Surrogate-model predictions

With ML-estimated HSE06, we obtain for an interstitial Ni atom directly beside one Ni atom in place of a host Al atom in wurtzite AlN a complex binding energy for total charge 0 of 1.24 eV.
Calculations on the C_i defect as a nearest neighbour of an interstitial Cu atom in 4H-SiC with ML-estimated HSE06 yield a binding energy when E_F lies at the valence band's top of -0.56 eV.
With ML-HSE06, we obtain for substitutional Ag on the Zn site immediately neighbouring C occupying one O site in zincite (ZnO) a binding energy of the neutral pair of 1.11 eV.
Calculations on Hf on Sn's site next to Mg on Sn's site in rutile SnO2 with ML-predicted HSE06 yield a fixed-charge binding energy (q = -1) of 0.45 eV.
Calculations on Be on Ge's site next to Ga on Ge's site in rutile GeO2 (space group P42/mnm) with ML-predicted HSE06 (remark: shallow levels aren't counted) yield a -1/-2 level relative to the VBM of 1.36 eV.
Calculations on vacancy-mediated Te diffusion in InP (space group F-43m) (zinc-blende, on P's site, paired with a vacancy of P, charge 0) with ML-estimated r2SCAN yield a migration enthalpy of 2.52 eV.
With estimated HSE06, we obtain for a nearest-neighbor pair of an extra, interstitial K atom and an extra, interstitial Cu atom in α-quartz SiO2 (space group P3221) a charge-neutral pair binding energy of 4.17 eV.
With surrogate HSE06, we obtain for the Y_Ga-F_i complex in wurtzite GaN a binding energy in the neutral charge state of 0.71 eV.